Values estimated by a neural network for known or invented materials (not first-principles results).

We ran ML-r2SCAN meta-GGA on Mg3Sc4Zn3Pd8 in C2/m, #12 and found that its spectral extent of optical hyperbolicity is 0.000 eV.
When Sr4Mg in I4/mmm, #139 is calculated with ML-r2SCAN meta-GGA, the spectral extent of optical hyperbolicity is 0.000 eV.
We ran ML-r2SCAN meta-GGA on Sc6AgAl in I4/mmm and found that its spectral extent of optical hyperbolicity is 0.000 eV.
When Sc6CuS5 in C2/m, #12 is calculated with ML-r2SCAN meta-GGA, the spectral extent of optical hyperbolicity is 0.000 eV.
When YMgGa2Ta2 in Cmcm, #63 is calculated with ML-r2SCAN meta-GGA, the spectral extent of optical hyperbolicity is 0.000 eV.
When MoCr2Ni9 in P4/mmm, #123 is calculated with ML-r2SCAN meta-GGA, the spectral extent of optical hyperbolicity is 0.000 eV.
When Hf3Ti10Cu5 in C2/m, #12 is calculated with ML-r2SCAN meta-GGA, the spectral extent of optical hyperbolicity is 0.000 eV.
When La2Y2Si6AsAu in R3 is calculated with ML-r2SCAN meta-GGA, the spectral extent of optical hyperbolicity is 0.000 eV.
When Dy3ScCu8Si6Ge2 in I4/mmm is calculated with ML-r2SCAN meta-GGA, the spectral extent of optical hyperbolicity is 0.000 eV.
When Ca2IrPt4Ge3 in P-4m2, #115 is calculated with ML-r2SCAN meta-GGA, the spectral extent of optical hyperbolicity is 0.000 eV.
We ran ML-r2SCAN meta-GGA on Sr7Ga2Ag6Pt in C2/m, #12 and found that its spectral extent of optical hyperbolicity is 0.000 eV.
We ran ML-r2SCAN meta-GGA on ScTaC in Pmmn and found that its spectral extent of optical hyperbolicity is 0.000 eV.